{"compound": "Ca10Si3O12(SO4)3Br2", "space_group": "P-6", "method": "ML-HSE", "estimated band gap [eV]": 6.01}
{"compound": "palladium pyrophosphate (Pd2P2O7)", "space_group": "C2/c", "method": "ML-HSE", "estimated band gap [eV]": 2.92}
{"compound": "TlW3AuS8", "space_group": "P63/m", "method": "ML-HSE", "estimated band gap [eV]": 1.53}
{"compound": "Ce4ThMn3Tl8Se16", "space_group": "Pc", "method": "ML-HSE", "estimated band gap [eV]": 1.90}
{"compound": "C12H16FeN6O2Mn2", "space_group": "P-1", "method": "ML-HSE", "estimated band gap [eV]": 4.14}
{"compound": "RbMn2RuGe2Si2", "space_group": "Pmmn", "method": "ML-HSE", "estimated band gap [eV]": 0.00}
{"compound": "C10H9N3O4", "space_group": "P-1", "method": "ML-GW (G0W0@r2SCAN)", "estimated band gap [eV]": 4.01}
{"compound": "Ba3MnCuAs2Se12", "space_group": "C2", "method": "ML-HSE", "estimated band gap [eV]": 0.22}